Learned estimates of DFT results (not first-principles results):

Crystal; Theory; Remark; Electron barrier height [eV]
V(110)/SnSe monolayer contact; ML-r²SCAN+rVV10 with HSE06 band edges; this method failed a lab check; 0.74
Sb(011̄2)/ZrS₂ monolayer contact; ML-r²SCAN+rVV10 with HSE06 band edges; this method failed a lab check; 0.27
PtTe/WSSe monolayer (Se side down) contact; ML-r²SCAN+rVV10 with HSE06 band edges; this method failed a lab check; 1.44
NbC(100)/ZrS₃ monolayer contact; ML-r²SCAN+rVV10 with HSE06 band edges; this method failed a lab check; 0.01
Os(101̄0)/GaS monolayer contact; ML-r²SCAN+rVV10 with HSE06 band edges; this method failed a lab check; 0.90
monolayer HfSe2 on ZrTe2; ML-r²SCAN+rVV10 with HSE06 band edges; this method failed a lab check; 0.31
HfSiS/PdSe₂ monolayer contact; ML-r²SCAN+rVV10 with HSE06 band edges; this method failed a lab check; 1.02
graphite/WSi₂N₄ monolayer contact; ML-r²SCAN+rVV10 with HSE06 band edges; this method failed a lab check; 1.62
AuIn₂(111)/MoTe₂ monolayer contact; ML-r²SCAN+rVV10 with HSE06 band edges; this method failed a lab check; 0.53
TiN(100)/ZrSe₂ monolayer contact; ML-r²SCAN+rVV10 with HSE06 band edges; this method failed a lab check; 0.18
monolayer SnSe on graphite; ML-r²SCAN+rVV10 with HSE06 band edges; this method failed a lab check; 1.34
Mo(110)/MoSi₂N₄ monolayer contact; ML-r²SCAN+rVV10 with HSE06 band edges; this method failed a lab check; -0.05